Machine-learning estimates, not calculations

α-quartz SiO2 (space group P3221), nearest-neighbor pair of fluorine substituting for oxygen and beryllium replacing a silicon atom by ML-estimated HSE06 -> binding energy, neutral complex from neutral partners 6.35 eV
β-gallium oxide, indium-for-gallium substitution complexed with a vanadium interstitial defect by estimated HSE -> complex binding energy (In(Ga)^{×} + vanadium(i)^{×} -> (In(Ga)–vanadium(i))^{×}, energy cost of separating the pair) 0.16 eV